Surrogate-model predictions

formula & method & remark & result \\
\hline
Pt(111)–TaSi2(10−11) (C40 type) interface & ML-predicted r²SCAN+rVV10 & this method has passed no lab check, and failed one on pairs that react & interfacial cleavage energy 4.39 J m-2 \\
YbIn(100) (Pm-3m)/BaSnO3(100) (Pm-3m) interface & ML-predicted r²SCAN+rVV10 & this method failed a lab check: work of separation & work of separation (WoS) 2.95 J m-2 \\
WN(10-12) (P-6m2)/Sn(110) (I4_1/amd) interface & ML-predicted r²SCAN+rVV10 & - & work of separation (WoS) 2.75 J m-2 \\
P63/mmc VP(10-10) on I41/amd YPO4(110) & ML-predicted r²SCAN+rVV10 & this method failed a lab check: work of separation & work of separation (WoS) 0.35 J m-2 \\
Mn3Ga(001) (I4/mmm)/Cu2ZnSnS4(100) (I-4) interface & ML-predicted r²SCAN+rVV10 & this method failed a lab check: work of separation & work of separation (WoS) 2.33 J m-2 \\
Ta2C(01-11) (P-3m1)/PrCd(110) (Pm-3m) interface & ML-predicted r²SCAN+rVV10 & - & work of separation (WoS) 2.47 J m-2 \\
Cu2MgSiSe4(110) (Pmn2_1)/CaO(100) (Fm-3m) interface & ML-predicted r²SCAN+rVV10 & - & work of separation (WoS) 0.59 J m-2 \\
Ir(111)–PtSi(210) (MnP type) interface & ML-predicted r²SCAN+rVV10 & this method has passed no lab check, and failed one on pairs that react & interfacial cleavage energy 3.61 J m-2 \\
AlGaN2(010) (Pmc2_1) [wurtzite (10-10)]/SrF2(111) (Fm-3m) interface & ML-predicted r²SCAN+rVV10 & - & work of separation (WoS) 0.72 J m-2 \\
VNi3(101) (I4/mmm)/Ag3AsSe3(11-20) (R3c) interface & ML-predicted r²SCAN+rVV10 & this method failed a lab check: work of separation & work of separation (WoS) 2.67 J m-2 \\
HoHg(110) (Pm-3m)/Cu2CdGeTe4(001) (I-42m) interface & ML-predicted r²SCAN+rVV10 & this method failed a lab check: work of separation & work of separation (WoS) 1.71 J m-2 \\
R32 Ni3Se2(10-11) on Fm-3m Ir(100) & ML-predicted r²SCAN+rVV10 & - & work of separation (WoS) 2.98 J m-2 \\
PbZrO3(001) (Pbam)/ZnGa2Te4(001) (I-4) interface & ML-predicted r²SCAN+rVV10 & - & work of separation (WoS) 1.05 J m-2 \\
Si(110) (Fd-3m)/Cu2ZnGeS4(110) (I-42m) interface & ML-predicted r²SCAN+rVV10 & - & work of separation (WoS) 1.47 J m-2 \\
Ta(110)–HfGeO4(112) (scheelite type) interface & ML-predicted r²SCAN+rVV10 & this method failed a lab check: a work of adhesion's change between two substrates & interfacial cleavage energy 3.09 J m-2 \\
Zr(10-10) (P6_3/mmc)/ZrMo2(111) (Fd-3m) interface & ML-predicted r²SCAN+rVV10 & - & work of separation (WoS) 5.43 J m-2 \\
Cr3Si(111) (Pm-3n)/6H SiC(0001)B interface & ML-predicted r²SCAN+rVV10 & this method failed a lab check: work of separation & work of separation (WoS) 5.7 J m-2 \\
TiB2(0001) (P6/mmm)/Y2BiO2(103) (I4/mmm) interface & ML-predicted r²SCAN+rVV10 & - & work of separation (WoS) 2.8 J m-2 \\
Na2Te(110) (Fm-3m)/Al2O3(01-12) (R-3c) interface & ML-predicted r²SCAN+rVV10 & - & work of separation (WoS) 0.51 J m-2 \\
Ir(111)–BeAl2O4(101) (olivine type) interface & ML-predicted r²SCAN+rVV10 & this method failed a lab check: a work of adhesion's change between two substrates & interfacial cleavage energy 1.27 J m-2 \\
Pnma SrCaGe(100) on Pnma PbBr2(100) & ML-predicted r²SCAN+rVV10 & - & work of separation (WoS) 1.08 J m-2 \\
Ir(111)–AlPO4(10−12) (berlinite type) interface & ML-predicted r²SCAN+rVV10 & this method failed a lab check: a work of adhesion's change between two substrates & interfacial cleavage energy 0.83 J m-2 \\
Ta2B(001) (I4/mcm)/ZnRh2O4(100) (Fd-3m) interface & ML-predicted r²SCAN+rVV10 & this method failed a lab check: work of separation & work of separation (WoS) 6.17 J m-2 \\
IrO2(101) (P4_2/mnm)/CdSe(10-10) (P6_3mc) interface & ML-predicted r²SCAN+rVV10 & this method failed a lab check: work of separation & work of separation (WoS) 0.9 J m-2 \\